Surrogate-model predictions

| Formula | Functional | Remark | Result |
|---|---|---|---|
| orthorhombic GeSe(100)/orthorhombic InSbS₃(001) junction | estimated r²SCAN+rVV10 | - | work of separation (WoS) 0.29 J/m^2 |
| cubic VN(100)/L12 ThRh₃(100) junction | estimated r²SCAN+rVV10 | - | work of separation (WoS) 3.62 J/m^2 |
| tetragonal Ta₂Ni(110)/L12 Ni₃Si(111) junction | estimated r²SCAN+rVV10 | - | work of separation (WoS) 5.39 J/m^2 |
| hexagonal Co(10-10)/hexagonal Pd₂Si(10-10) junction | estimated r²SCAN+rVV10 | - | work of separation (WoS) 3.43 J/m^2 |
| monoclinic Pt₃Si(10-1)/L12 HfIr₃(100) junction | estimated r²SCAN+rVV10 | - | work of separation (WoS) 4.62 J/m^2 |
| bcc K(110)/tetragonal TaO₂(110) junction | estimated r²SCAN+rVV10 | - | work of separation (WoS) 0.92 J/m^2 |
| cubic Laves phase YNi₂(111)/cubic HfPdSn(110) junction | estimated r²SCAN+rVV10 | this method failed a lab check: work of separation | work of separation (WoS) 3.13 J/m^2 |
| Pm-3n Mo3Ge(111) on Fm-3m LaH2(111) | estimated r²SCAN+rVV10 | - | work of separation (WoS) 2.73 J/m^2 |
| tetragonal Ba₂OTe(001)/rhombohedral NaLuS₂(0001) junction | estimated r²SCAN+rVV10 | - | work of separation (WoS) 0.4 J/m^2 |
| P-6m2 ZrTe(10-10) on P-42m AgIn5Se8(001) | estimated r²SCAN+rVV10 | this method failed a lab check: work of separation | work of separation (WoS) 0.3 J/m^2 |
| Al(111) on NiGe(011) (MnP structure) | estimated r²SCAN+rVV10 | this method has passed no lab check, and failed one on pairs that react | interfacial cleavage energy 1.96 J/m^2 |
| Al-terminated Ti₂AlN(0001) with an Al(111) overlayer | estimated r²SCAN+rVV10 | this method has passed no lab check, and failed one on pairs that react | interfacial cleavage energy 2.13 J/m^2 |
| monoclinic TaSb₂(001)/cubic LuS(100) junction | estimated r²SCAN+rVV10 | - | work of separation (WoS) 1.84 J/m^2 |
| tetragonal PdHg(101)/α-W(100) junction | estimated r²SCAN+rVV10 | - | work of separation (WoS) 3.53 J/m^2 |
| cubic RbI(100)/orthorhombic GdAlO₃(100) junction | estimated r²SCAN+rVV10 | - | work of separation (WoS) 0.42 J/m^2 |
| R-3m Sb(0001) on P63/mmc Tc(10-11) | estimated r²SCAN+rVV10 | - | work of separation (WoS) 2.24 J/m^2 |